Estimated by a model fitted to DFT

monoclinic HfO2 (P21/c), one N atom in an interstitial position directly beside interstitial N
functional: surrogate HSE06
defect-pair binding energy for N_i(-3) + N_i(-1) → N_i–N_i(-4): -0.04 eV